Surrogate-model predictions

We ran ML-estimated r2SCAN+rVV10 on Cmc21 bismuth metasilicate (100) on a P-31m strontium metaantimonate (10-12) substrate and found that its work of separation per unit area is 1.81 J m-2.
When P63/mmc CuS(0001) on P63/mmc Cr2AlC(0001) is calculated with ML-estimated r2SCAN+rVV10, the work of separation per unit area is 4.22 J m-2.
We ran ML-estimated r2SCAN+rVV10 on I4/mcm Mo5Ge3(100) on a Fm-3m rubidium oxide (100) substrate (remark: this method failed a lab check: work of separation) and found that its work of separation per unit area is 1.54 J m-2.
When P6/mmm yttrium disilicide (10-11) on a P-3m1 SrZn2P2(0001) substrate is calculated with ML-estimated r2SCAN+rVV10 (remark: this method failed a lab check: work of separation), the work of separation per unit area is 0.99 J m-2.
We ran ML-estimated r2SCAN+rVV10 on R-3m bismuth(0001) on a Fm-3m erbium arsenide (100) substrate and found that its work of separation per unit area is 0.52 J m-2.
We ran ML-estimated r2SCAN+rVV10 on the strontium fluoride (110)/lead(111) interface (remark: this method failed a lab check: a work of adhesion's change between two substrates) and found that its interface separation energy is 0.33 J m-2.
When P6/mmm BaAg5(10-10) on a Fm-3m lanthanum monoselenide (100) substrate is calculated with ML-estimated r2SCAN+rVV10, the work of separation per unit area is 1.06 J m-2.
When P4mm barium titanate (100) on a C2/c Ba2ZnO3(001) substrate is calculated with ML-estimated r2SCAN+rVV10, the work of separation per unit area is 2.02 J m-2.
We ran ML-estimated r2SCAN+rVV10 on Cmcm VB(010) on Pa-3 PdSb2(100) and found that its work of separation per unit area is 2.99 J m-2.
When P63/mmc ruthenium(10-10) on a R-3m strontium nitride bromide (0001) substrate is calculated with ML-estimated r2SCAN+rVV10 (remark: this method failed a lab check: work of separation), the work of separation per unit area is 0.61 J m-2.
When P63/mmc erbium(10-10) on a P4/nmm calcium hydride bromide (001) substrate is calculated with ML-estimated r2SCAN+rVV10 (remark: this method failed a lab check: work of separation), the work of separation per unit area is 0.41 J m-2.
We ran ML-estimated r2SCAN+rVV10 on Cr(110) on LaAlO3(10−14) (rhombohedral perovskite structure) (remark: this method failed a lab check: a work of adhesion's change between two substrates) and found that its interface separation energy is 1.93 J m-2.
We ran ML-estimated r2SCAN+rVV10 on Pm-3m AuZn(100) on C2/m In2Ge2O7(110) (remark: this method failed a lab check: work of separation) and found that its work of separation per unit area is 1.8 J m-2.
When I4mm PZT 50/50 (110) [perovskite (100)] on a Cmcm dysprosium chloride (001) substrate is calculated with ML-estimated r2SCAN+rVV10, the work of separation per unit area is 0.29 J m-2.
We ran ML-estimated r2SCAN+rVV10 on Pm-3m nickel monoaluminide (110) on a Fm-3m lithium fluoride (100) substrate (remark: this method failed a lab check: work of separation) and found that its work of separation per unit area is 0.41 J m-2.
We ran ML-estimated r2SCAN+rVV10 on Pm-3m trinickel silicide (100) on a Fm-3m scandium arsenide (100) substrate and found that its work of separation per unit area is 3.07 J m-2.
When Pnma nickel germanide (011) on a P42/mnm ruthenium dioxide (101) substrate is calculated with ML-estimated r2SCAN+rVV10, the work of separation per unit area is 1.51 J m-2.
When Cmc21 molybdenum diphosphide (111) on a Pm-3m YZn(110) substrate is calculated with ML-estimated r2SCAN+rVV10, the work of separation per unit area is 2.94 J m-2.
When P4/mmm Ba2Nb5O9(001) on an Im-3 iridium triphosphide (100) substrate is calculated with ML-estimated r2SCAN+rVV10 (remark: this method failed a lab check: work of separation), the work of separation per unit area is 1.81 J m-2.
When the niobium nitride (001)/rhodium(001) interface is calculated with ML-estimated r2SCAN+rVV10 (remark: this method has passed no lab check, and failed one on pairs that react), the interface separation energy is 3.67 J m-2.
We ran ML-estimated r2SCAN+rVV10 on Cmcm zirconium disilicide (001) on a P63/mmc trititanium aluminide (10-10) substrate and found that its work of separation per unit area is 3.85 J m-2.
We ran ML-estimated r2SCAN+rVV10 on Pm-3m TmTl(111) on Fd-3m Si(100) (remark: this method failed a lab check: work of separation) and found that its work of separation per unit area is 2.55 J m-2.
When R-3m sodium yttrium sulfide (10-11) on a P-3m1 neodymium oxide (01-11) substrate is calculated with ML-estimated r2SCAN+rVV10, the work of separation per unit area is 1.08 J m-2.
We ran ML-estimated r2SCAN+rVV10 on Pm-3m YbIn(111) on a Pm-3m TbHg(110) substrate and found that its work of separation per unit area is 1.85 J m-2.
When Fd-3m LuIr2(110) on an Im-3m tungsten(110) substrate is calculated with ML-estimated r2SCAN+rVV10, the work of separation per unit area is 5.06 J m-2.
When Pnma dicobalt silicide (001) on a Cmcm hafnium disilicide (001) substrate is calculated with ML-estimated r2SCAN+rVV10, the work of separation per unit area is 3.74 J m-2.
When Fm-3m silver(111) on a Fm-3m cobalt disilicide (110) substrate is calculated with ML-estimated r2SCAN+rVV10, the work of separation per unit area is 2.34 J m-2.
When Fm-3m actinium(111) on a Pbcn dimolybdenum carbide (010) substrate is calculated with ML-estimated r2SCAN+rVV10, the work of separation per unit area is 3.42 J m-2.
When P63/mmc Ti2AlC(0001) on a P-3m1 Hf2N2S(0001) substrate is calculated with ML-estimated r2SCAN+rVV10 (remark: this method failed a lab check: work of separation), the work of separation per unit area is 3.48 J m-2.
When the hafnium silicate (101)/Pt3Sn(111) interface is calculated with ML-estimated r2SCAN+rVV10 (remark: this method failed a lab check: a work of adhesion's change between two substrates), the interface separation energy is 1.31 J m-2.
When P41212 tellurium dioxide (101) on an I-42d silica(101) substrate is calculated with ML-estimated r2SCAN+rVV10, the work of separation per unit area is 2.24 J m-2.
We ran ML-estimated r2SCAN+rVV10 on P21/m molybdenum ditelluride (001) on a P63mc cadmium sulfide (10-10) substrate (remark: this method failed a lab check: work of separation) and found that its work of separation per unit area is 0.28 J m-2.